Output of a DFT surrogate for known or invented materials (not first-principles results).

Calculations on the (010) surface of B5P3S3 [Pna21] with ML-r2SCAN+rVV10 yield a surface energy per unit area of 1.11 J/m^2.